These calculated values have been blurred a little, so none is exact.

The approximate r2SCAN+rVV10 result for the work of separation of P-3m1 La2O3(0001) on R-3m Tl2O(0001) is 0.62 J m-2.
Property: metastable (2-/3-) level's depth below the conduction band minimum; system: the C_{O}–Cu_{i} pair in m-hafnia (remark: the host may rearrange around C_O–Cu_i(-3); a level of C_O–Cu_i may be missing); approximate hybrid DFT (HSE06) value: 1.09 eV.
We report the approximate hybrid DFT (HSE06) association energy (energy cost of separating the pair) for neutral pair from neutral constituents for the N_{C}–O_{C} pair in diamond (carbon) as about 4.77 eV.
The entry for the Si3Ge (112) [diamond structure (110)]/RuTe2 (110) heterojunction records the approximate r2SCAN+rVV10 with HSE06 band edges ΔEc (Si3Ge relative to RuTe2) as about 1.0 eV.
Entry for a-Ti0.50(Si,Ge)0.50/Si0.5Ge0.5 contact sample 17 with interstitial Sb in the film (site 3, neighbors: 4 Ti, 3 Ge, 3 Si): approximate HSE06+SOC ΔSBH for electrons = about -0.1 eV.
This section concerns substitutional P on Si site 16, coordinated by 3 Ti, 1 Ge and 4 Si, in the amorphous layer at the Ti0.50(Si,Ge)0.50/Si0.5Ge0.5 interface (wide sample 10), whose ΔSBH for electrons in approximate r2SCAN (VASP, relaxed) is about -0.11 eV.
For a system consisting of the In_{Ge}–N_{Ge} pair in Ge (germanium), the approximate DFT (r2SCAN) E_rel (lowest found at r = 4.71 Å, q = 0, zero at the nearest pair) is 1.24 eV.
Approximate hybrid DFT (HSE06) predicts the ΔEm for 3D migration for diffusion of interstitial B in wurtzite beryllia (charge state +3) (remark: r2SCAN's barrier changed by +0.32 eV from the smaller supercell to the larger, so it may not be converged in the cell's size) to be about 1.68 eV.
For the S_{Ge}–Sn_{Ge} pair in Ge (germanium), approximate hybrid DFT (HSE06) gives the (2+/+) level relative to the valence band maximum as about 0.3 eV.
Question: For diffusion of interstitial Na in zinc-blende ZnS (charge state +1), what is the ΔEm for 3D migration in approximate hybrid DFT (HSE06)? Answer: 0.97 eV.
Going by approximate HSE06+SOC, the ΔEv (GaAs relative to MgS) for the GaAs/MgS heterojunction (substrate: GaAs(110)) should be about 2.6 eV.
With the approximate r2SCAN with HSE06 band edges functional, the p-type barrier height for a HfGe contact to diamond (111) (remark: this method failed its lab check) works out to about 1.47 eV.
The short answer is that the approximate HSE06+SOC ΔEv (Ge relative to Zn0.0625Mg0.9375S) for the Ge/ZnxMg1−xS (x = 0.0625) heterojunction (substrate: Ge(110)) is 3.17 eV.
